Machine-learning estimates for real and hypothetical materials (not simulated directly):

InMgSn6 in #123 was studied in ML-r²SCAN, where its product of electrical resistivity ρ and carrier mean free path λ equals 9.9 ×10⁻¹⁶ Ω m².
Ag2Al3Sb3 in #63 was studied in ML-r²SCAN, where its product of electrical resistivity ρ and carrier mean free path λ equals 40.9 ×10⁻¹⁶ Ω m².
Within ML-r²SCAN, Mo4Pd5Rh5V4Zn2 in #187 is found to have a product of electrical resistivity ρ and carrier mean free path λ of 14.9 ×10⁻¹⁶ Ω m².
La6ZnGa5 in Cmmm was studied in ML-r²SCAN, where its product of electrical resistivity ρ and carrier mean free path λ equals 24.1 ×10⁻¹⁶ Ω m².
Within ML-r²SCAN, CrPt3Ga2 in P4/mmm is found to have a product of electrical resistivity ρ and carrier mean free path λ of 19.9 ×10⁻¹⁶ Ω m².
In2Sn4Pt26Au5 in Pmma was studied in ML-r²SCAN, where its product of electrical resistivity ρ and carrier mean free path λ equals 16.3 ×10⁻¹⁶ Ω m².
Within ML-r²SCAN, Be3Sr2Ta3 in #25 is found to have a product of electrical resistivity ρ and carrier mean free path λ of 24.5 ×10⁻¹⁶ Ω m².
Within ML-r²SCAN, BaRhSn4 in Cmcm is found to have a product of electrical resistivity ρ and carrier mean free path λ of 19.6 ×10⁻¹⁶ Ω m².
Co3GaY2 in #194 was studied in ML-r²SCAN, where its product of electrical resistivity ρ and carrier mean free path λ equals 22.4 ×10⁻¹⁶ Ω m².
Bi2FePtSb4Zr4 in #6 was studied in ML-r²SCAN, where its product of electrical resistivity ρ and carrier mean free path λ equals 42.1 ×10⁻¹⁶ Ω m².
BGeLa2Pd6 in #17 was studied in ML-r²SCAN, where its product of electrical resistivity ρ and carrier mean free path λ equals 24.5 ×10⁻¹⁶ Ω m².
Within ML-r²SCAN, AgMg3Y in #62 is found to have a product of electrical resistivity ρ and carrier mean free path λ of 18.5 ×10⁻¹⁶ Ω m².
Within ML-r²SCAN, LaCu2AlGe in P4/nmm is found to have a product of electrical resistivity ρ and carrier mean free path λ of 14.4 ×10⁻¹⁶ Ω m².
Ca12GaLa3Sr2Zn22 in #115 was studied in ML-r²SCAN, where its product of electrical resistivity ρ and carrier mean free path λ equals 22.3 ×10⁻¹⁶ Ω m².
BiHfTa3 in #12 was studied in ML-r²SCAN, where its product of electrical resistivity ρ and carrier mean free path λ equals 20.5 ×10⁻¹⁶ Ω m².
B2LuOs3 in #191 was studied in ML-r²SCAN, where its product of electrical resistivity ρ and carrier mean free path λ equals 11.2 ×10⁻¹⁶ Ω m².
Within ML-r²SCAN, GaLu2Ni2 in #65 is found to have a product of electrical resistivity ρ and carrier mean free path λ of 13.3 ×10⁻¹⁶ Ω m².
Ca6HfIn8Y in #63 was studied in ML-r²SCAN, where its product of electrical resistivity ρ and carrier mean free path λ equals 24.5 ×10⁻¹⁶ Ω m².
Within ML-r²SCAN, HfIn2Sn3Y2 in #47 is found to have a product of electrical resistivity ρ and carrier mean free path λ of 15.6 ×10⁻¹⁶ Ω m².
Within ML-r²SCAN, CCaGeSc2 in #123 is found to have a product of electrical resistivity ρ and carrier mean free path λ of 130 ×10⁻¹⁶ Ω m².
Ru13Ti3 in #221 was studied in ML-r²SCAN, where its product of electrical resistivity ρ and carrier mean free path λ equals 6.44 ×10⁻¹⁶ Ω m².
Within ML-r²SCAN, Y5Ag4In in P4/mmm is found to have a product of electrical resistivity ρ and carrier mean free path λ of 16.6 ×10⁻¹⁶ Ω m².
Ga2Rh3Sr in #74 was studied in ML-r²SCAN, where its product of electrical resistivity ρ and carrier mean free path λ equals 14.6 ×10⁻¹⁶ Ω m².
Cu3O3Sr in #119 was studied in ML-r²SCAN, where its product of electrical resistivity ρ and carrier mean free path λ equals 59.5 ×10⁻¹⁶ Ω m².